Estimates, from a fitted model

For each compound: ML-estimated linear coefficient of thermal expansion [10⁻⁶/K]; ML-estimated Young's modulus [GPa]
Ca4ErAl3O10: 7.6, 154
skutterudite NiSb₃: 11.9, 104
Ce₂Cl₆O₁₉: 30.6, 29.9
Zr₅Ga₆: 10.7, 183
Al₁.₀₃₆Co₀.₀₀₉₂Ni₀.₉₀₆₈Pt₀.₀₄₆: 13.4, 190
Ca₂LiFeC₂: 13.3, 91
BaAl₈Cu₁₈: 15.6, 148
TlAlP2: 5.2, 95